{"compound": "ZrGe/AlN(0001) interface", "method": "ML-r²SCAN with HSE06 band edges", "remark": "this method failed a lab check", "Schottky barrier Φ_n [eV]": 2.41}
{"compound": "RhAs/H-terminated diamond(110) interface", "method": "ML-r²SCAN with HSE06 band edges", "remark": "this method failed a lab check", "Schottky barrier Φ_n [eV]": 4.91}
{"compound": "Fe3Si/Si(111) interface, with interfacial P", "method": "ML-r²SCAN with HSE06 band edges", "remark": "this method failed a lab check", "Schottky barrier Φ_n [eV]": 0.36}
{"compound": "Mo3Ge/4H-SiC(0001) interface", "method": "ML-r²SCAN with HSE06 band edges", "remark": "this method failed a lab check", "Schottky barrier Φ_n [eV]": 1.12}
{"compound": "Zr3Cu4Si2/4H-SiC(0001) interface", "method": "ML-r²SCAN with HSE06 band edges", "remark": "this method failed a lab check", "Schottky barrier Φ_n [eV]": 0.83}
{"compound": "PtPb4/c-BN(001) interface", "method": "ML-r²SCAN with HSE06 band edges", "remark": "this method failed a lab check", "Schottky barrier Φ_n [eV]": 3.07}
{"compound": "Sc2Sb/AlGaSb2(001) interface", "method": "ML-r²SCAN with HSE06 band edges", "remark": "this method failed a lab check", "Schottky barrier Φ_n [eV]": 0.32}
{"compound": "Ni5Ga3/4H-SiC(0001) interface", "method": "ML-r²SCAN with HSE06 band edges", "remark": "this method failed a lab check", "Schottky barrier Φ_n [eV]": 1.36}
{"compound": "BeCu/AlN(000-1) interface", "method": "ML-r²SCAN with HSE06 band edges", "remark": "this method failed a lab check", "Schottky barrier Φ_n [eV]": 2.58}
{"compound": "PdBi2/diamond(111) interface", "method": "ML-r²SCAN with HSE06 band edges", "remark": "this method failed a lab check", "Schottky barrier Φ_n [eV]": 4.07}
{"compound": "HfGa2/Ge(111) interface", "method": "ML-r²SCAN with HSE06 band edges", "remark": "this method failed a lab check", "Schottky barrier Φ_n [eV]": 0.48}
{"compound": "Au3Zn/GaN(000-1) interface", "method": "ML-r²SCAN with HSE06 band edges", "remark": "this method failed a lab check", "Schottky barrier Φ_n [eV]": 1.82}
{"compound": "PtSn4/Ge(001) interface", "method": "ML-r²SCAN with HSE06 band edges", "remark": "this method failed a lab check", "Schottky barrier Φ_n [eV]": 0.65}
{"compound": "Nb3Te/SiGe(110) interface", "method": "ML-r²SCAN with HSE06 band edges", "remark": "this method failed a lab check", "Schottky barrier Φ_n [eV]": 0.64}
{"compound": "Zr/AlGaN2(000-1) interface", "method": "ML-r²SCAN with HSE06 band edges", "remark": "this method failed a lab check", "Schottky barrier Φ_n [eV]": 0.93}
{"compound": "Re2P/SiGe(110) interface", "method": "ML-r²SCAN with HSE06 band edges", "remark": "this method failed a lab check", "Schottky barrier Φ_n [eV]": 0.65}
{"compound": "TaIr3 on BeTe(001)", "method": "ML-r²SCAN with HSE06 band edges", "remark": "this method failed a lab check", "Schottky barrier Φ_n [eV]": 2.16}
{"compound": "OsB2 on Si(110)", "method": "ML-r²SCAN with HSE06 band edges", "remark": "this method failed a lab check", "Schottky barrier Φ_n [eV]": 0.58}
{"compound": "Sc3RuC4/6H-SiC(0001) interface", "method": "ML-r²SCAN with HSE06 band edges", "remark": "this method failed a lab check", "Schottky barrier Φ_n [eV]": 1.09}
{"compound": "MgIn/Ga2AsP(001) interface", "method": "ML-r²SCAN with HSE06 band edges", "remark": "this method failed a lab check", "Schottky barrier Φ_n [eV]": 1.00}
{"compound": "IrGe/AlN(0001) interface", "method": "ML-r²SCAN with HSE06 band edges", "remark": "this method failed a lab check", "Schottky barrier Φ_n [eV]": 3.03}
{"compound": "ReSi/BeTe(110) interface", "method": "ML-r²SCAN with HSE06 band edges", "remark": "this method failed a lab check", "Schottky barrier Φ_n [eV]": 1.74}
{"compound": "Hf2Si/GaAs(001) interface", "method": "ML-r²SCAN with HSE06 band edges", "remark": "this method failed a lab check", "Schottky barrier Φ_n [eV]": 0.54}
{"compound": "MnSi/InP(001) interface", "method": "ML-r²SCAN with HSE06 band edges", "remark": "this method failed a lab check", "Schottky barrier Φ_n [eV]": 0.32}